Machine-learning estimates, not calculations

Task: estimate the ML-estimated r2SCAN+rVV10 result for the MgB₂(101̄1) (P6/mmm)/MgGeP₂(101) (I4̄2d) interface (remark: this method failed a lab check: work of separation).
Answer: ideal work of separation (W_sep) 1.36 J m⁻²

Q: What does ML-estimated r2SCAN+rVV10 give for the ScGe(001) (Cmcm)/LaSF(001) (P4/nmm) interface (remark: this method failed a lab check: work of separation)?
A: The ideal work of separation (W_sep) is 0.93 J m⁻².

Task: estimate the ML-estimated r2SCAN+rVV10 result for the PbF₂(111) (Fm3̄m)/ZrS₃(001) (P2₁/m) interface.
Answer: ideal work of separation (W_sep) 0.29 J m⁻²

Task: estimate the ML-estimated r2SCAN+rVV10 result for the CoGe(110) (C2/m)/ScSi(010) (Cmcm) interface.
Answer: ideal work of separation (W_sep) 2.83 J m⁻²

Q: What does ML-estimated r2SCAN+rVV10 give for Ca(001) on Ca-terminated CaSnO₃(010) (remark: this method failed a lab check: a work of adhesion's change between two substrates)?
A: The separation work is 1.06 J m⁻².

Task: estimate the ML-estimated r2SCAN+rVV10 result for the SrHg(100) (Pm3̄m)/Ni₃N(0001) (P6₃22) interface.
Answer: ideal work of separation (W_sep) 3.08 J m⁻²

Q: What does ML-estimated r2SCAN+rVV10 give for the Cu(100) (Fm3̄m)/VFeSb(110) (F4̄3m) interface (remark: this method failed a lab check: work of separation)?
A: The ideal work of separation (W_sep) is 2.9 J m⁻².

Q: What does ML-estimated r2SCAN+rVV10 give for Cmcm YSi(001) on P6/mmm YGa2(10-11)?
A: The ideal work of separation (W_sep) is 2.51 J m⁻².

Q: What does ML-estimated r2SCAN+rVV10 give for Pm-3m ScPd3(110) on P6222 NbSi2(10-10)?
A: The ideal work of separation (W_sep) is 4.67 J m⁻².

Task: estimate the ML-estimated r2SCAN+rVV10 result for the ZrN(100) (Fm3̄m)/Ti₃AlC(100) (Pm3̄m) interface.
Answer: ideal work of separation (W_sep) 2.75 J m⁻²

Task: estimate the ML-estimated r2SCAN+rVV10 result for the YSi(111) (Cmcm)/AgTaF₆(110) (P4₂/mcm) interface (remark: this method failed a lab check: work of separation).
Answer: ideal work of separation (W_sep) 1.25 J m⁻²

Q: What does ML-estimated r2SCAN+rVV10 give for the ZrSi₂(010) (Cmcm)/C(111) (Fd3̄m) interface (remark: this method failed a lab check: work of separation)?
A: The ideal work of separation (W_sep) is 5.26 J m⁻².

Q: What does ML-estimated r2SCAN+rVV10 give for the TmIn₃(100) (Pm3̄m)/YB₂(101̄1) (P6/mmm) interface?
A: The ideal work of separation (W_sep) is 2.17 J m⁻².

Task: estimate the ML-estimated r2SCAN+rVV10 result for the ScN(100) (Fm3̄m)/Tm₂O₂S(0001) (P3̄m1) interface.
Answer: ideal work of separation (W_sep) 1.37 J m⁻²

Q: What does ML-estimated r2SCAN+rVV10 give for the Y₃Ge₅(010) (Fdd2)/W₂B(101) (I4/mcm) interface?
A: The ideal work of separation (W_sep) is 3.22 J m⁻².

Task: estimate the ML-estimated r2SCAN+rVV10 result for the Ni₃S₂(101̄1) (R32)/HfSi₂(001) (Cmcm) interface.
Answer: ideal work of separation (W_sep) 2.02 J m⁻²